{"formula": "InxAl1−xAs (x = 0.5625)/ZnS1−xTex (x = 0.5625) heterostructure on GaAs(001)", "xc": "ML-HSE06 + SOC", "remark": "this method failed a lab check", "conduction-band edge of ZnS0.4375Te0.5625 above that of In0.5625Al0.4375As [eV]": 0.4}